# Neural-network predictions

When the NbRh/4H-SiC (0001) interface is calculated with ML-r2SCAN, the specific interface energy γi is 0.72 J/m².

We ran ML-r2SCAN on the (0001) surface of Sr2Ag12Sb5 (R-3m) and found that its F adsorption energy (r2SCAN) is -1.26 eV.

We ran ML-r2SCAN on ordered Ba0.5Sr0.5La2O4 (Pmc21, orthorhombic) and found that its directionally averaged lattice thermal conductivity κl at 300 K for a monoisotopic composition (Peierls–Boltzmann equation, r2SCAN) is 1.93 W/(m·K).

We ran ML-r2SCAN+rVV10, quasi-harmonic to first order on Ca5Ga2Sb6 (Pbam) and found that its αV/3 at 300 K (r2SCAN) is 14.4 10⁻⁶/K.

We ran ML-r2SCAN+rVV10 with HSE06 band edges on proustite Ag3AsS3 (11-20) on top of orthorhombic Ag2BaSnSe4 (010) and found that its valence band offset of the film with respect to the substrate is -0.49 eV.

We ran ML-HSE06 on Cs2SrP4O12 (Pmmn) and found that its high-frequency dielectric constant is 2.37.

When F2 Mn1 O2 Sr2 (P-1, triclinic) is calculated with ML-r2SCAN, the predicted E_gap is 2.07 eV.

We ran ML-r2SCAN+rVV10 on the (110) face of As1 Ge2 Te3 (Immm, orthorhombic) and found that its work function is 4.49 eV.